Q: What does ML-r2SCAN with HSE06's shift give for non-crystalline Sn22Ge18Se60 (remark: a learned potential made the glass; this method failed a lab check)?
A: The predicted Tauc gap is 1.2 eV.

Q: What does ML-r²SCAN give for Mo3Si on AlGaN2(0001)?
A: The interface energy is 1.8 J/m².

Task: estimate the ML-r2SCAN+rVV10 result for non-crystalline 21.8Y2O3·36.7CaO·14.3Al2O3·27.2HfO2 (remark: a learned potential made the glass).
Answer: formation energy -3.6 eV/atom

Q: What does ML-r²SCAN give for a Hf2MoO7(001) slab (space group P-1, No. 2)?
A: The surface energy is 0.7 J/m2.

Task: estimate the ML-r²SCAN result for the (11-20) surface of Y2CO (space group P-6m2).
Answer: ionization energy 2.6 eV

Task: estimate the ML-r²SCAN result for LaZn2Ga (space group R-3m).
Answer: phonon-limited resistivity at 300 K 47 μΩ cm

Q: What does ML-r²SCAN give for the (10-11) surface of YRh6H12 (space group R-3)?
A: The surface energy is 0.8 J/m2.

Task: estimate the ML-r²SCAN result for Tc6N (space group Pmmn).
Answer: predicted band gap 0.0 eV

Task: estimate the ML-r2SCAN+rVV10 result for TlRbF6 (space group P-31c, No. 163).
Answer: shear modulus 8 GPa

Q: What does ML-DD-RSH-CAM give for Mo on Nb's site in Sr4Nb2O9 (space group P21/c) (remark: further charges may be stable)?
A: The transition level above valence band (+1/0) is 4.0 eV.

Task: estimate the ML-r2SCAN with HSE06 band edges result for Be-site Li (Li_Be) in Ag2BeSnS4 (space group I-4, No. 82) (remark: further charges may be stable).
Answer: transition level above valence band (0/-1) 0.2 eV

Task: estimate the ML-HSE06 result for ZnIr2Ge4 (space group Fd-3m, No. 227).
Answer: predicted band gap 0.0 eV

Q: What does ML-r2SCAN+rVV10 give for non-crystalline Al0.67Ca0.22Mg0.11O0.411N0.616 (remark: a learned potential made the glass)?
A: The density is 3.0 g/cm³.

Q: What does ML-HSE06 give for K4RbNa3O4 (space group Pnma)?
A: The predicted band gap is 3.3 eV.

Q: What does ML-HSE06 + SOC give for the InSb0.3125P0.6875/Al0.75In0.25Sb interface (substrate: In0.5Al0.5As(001)) (remark: this method failed a lab check)?
A: The electron barrier from the first layer into the second is 0.6 eV.

Q: What does ML-HSE06 + SOC give for the In0.8125Ga0.1875As0.4375P0.5625/Al0.9375Ga0.0625As0.5625Sb0.4375 interface (substrate: GaSb(110)) (remark: this method failed a lab check)?
A: The electron barrier from the first layer into the second is 1.0 eV.

Q: What does ML-r2SCAN+rVV10 give for Fe(110) on In2O3(110) (bixbyite structure) (remark: this method failed a lab check)?
A: The work of separation is 2.3 J/m².

Q: What does ML-r2SCAN with HSE06's shift give for amorphous Ba95Fe5 oxide (remark: a learned potential made the glass; this method failed a lab check)?
A: The predicted Tauc gap is 3.4 eV.

Q: What does ML-r2SCAN+rVV10 give for amorphous La61Al39 at 2.179 g/cm³ (remark: a learned potential made the glass)?
A: The formation energy is -0.1 eV/atom.

Task: estimate the ML-r2SCAN+rVV10 with HSE06 band edges result for the Nb2CS2/1L-phosphorene junction (remark: this method failed a lab check).
Answer: electron barrier 1.3 eV

Task: estimate the ML-r²SCAN result for the (110) surface of TlCuCd14S16 (space group I-42m).
Answer: ionization energy 5.6 eV

Q: What does ML-r²SCAN give for NbPt2 on InAs(001)?
A: The interface energy is 1.1 J/m².

Q: What does ML-r2SCAN+rVV10 give for RbNi27Ge9Te18 (space group R3m)?
A: The predicted band gap is 0.0 eV.

Task: estimate the ML model of a dielectric-dependent hybrid + SOC result for the PbTi0.75Hf0.25O3/PbTiO3 interface (substrate: NaNbO3(001)) (remark: this method failed a lab check).
Answer: hole barrier from the first layer into the second -0.1 eV